ML estimates (not first-principles results)

* amorphous Al77Nb14Si9 oxide: ML-r²SCAN (remark: a learned potential made the glass) low-frequency dielectric constant 9.8
* amorphous Sn44Ga37In19 oxide: ML-r²SCAN (remark: a learned potential made the glass) low-frequency dielectric constant 14.0
* Si₀.₅₄In₀.₂₅Al₀.₁₃Na₀.₀₈O₁.₆₉ glass: ML-r²SCAN (remark: a learned potential made the glass) low-frequency dielectric constant 7.11
* Zn₀.₄₂Ti₀.₃₆Nb₀.₂₂O₁.₆₉ glass: ML-r²SCAN (remark: a learned potential made the glass) low-frequency dielectric constant 22.8
* amorphous S77W23 oxide: ML-r²SCAN (remark: a learned potential made the glass) low-frequency dielectric constant 7.8
* amorphous Sn89Se5Zr3Zn3 oxide: ML-r²SCAN (remark: a learned potential made the glass) low-frequency dielectric constant 14.7
* Si₀.₇₁B₀.₁₇Al₀.₁₂O₁.₈₆ glass: ML-r²SCAN (remark: a learned potential made the glass) low-frequency dielectric constant 3.96
* amorphous Hf54Te31Sr15 oxide: ML-r²SCAN (remark: a learned potential made the glass) low-frequency dielectric constant 16.3
* strontium aluminum boron oxynitride glass (Al/(Sr+Al+B) = 0.25, B/(Sr+Al+B) = 0.21, N/(N+O) = 0.36): ML-r²SCAN (remark: a learned potential made the glass) low-frequency dielectric constant 11.9
* amorphous Ge36La17Sb7Te40: ML-r²SCAN (remark: a learned potential made the glass) low-frequency dielectric constant 30.0
* amorphous Ta77Sb13Si10 oxide: ML-r²SCAN (remark: a learned potential made the glass) low-frequency dielectric constant 15.9
* hafnium aluminum oxynitride glass (Al/(Hf+Al) = 0.47, N/(N+O) = 0.35): ML-r²SCAN (remark: a learned potential made the glass) low-frequency dielectric constant 16.7
* Y₀.₇₇Ta₀.₂₃O₁.₇₃ glass: ML-r²SCAN (remark: a learned potential made the glass) low-frequency dielectric constant 19.6
* hafnium silicon oxynitride glass (Si/(Hf+Si) = 0.29, N/(N+O) = 0.5): ML-r²SCAN (remark: a learned potential made the glass) low-frequency dielectric constant 18.8
* amorphous Bi75Y15Si10 oxide: ML-r²SCAN (remark: a learned potential made the glass) low-frequency dielectric constant 22.6
* zirconium silicon lithium oxynitride glass (Si/(Zr+Si+Li) = 0.38, Li/(Zr+Si+Li) = 0.08, N/(N+O) = 0.48): ML-r²SCAN (remark: a learned potential made the glass) low-frequency dielectric constant 18.3